Surrogate-model predictions

Calculations on hexagonal CuAlO$_{2}$ (11$\bar{2}$0) on hexagonal K$_{3}$P (0001) with surrogate r2SCAN+rVV10 yield a work of separation W$_{sep}$ of 0.57 J m⁻².
Calculations on the Pb (111)–TiAl-terminated antiperovskite-structured Ti$_{3}$AlC (001) interface with surrogate r2SCAN+rVV10 (remark: this method has passed no lab check, and failed one on pairs that react) yield a work of separation W$_{sep}$ of 1.69 J m⁻².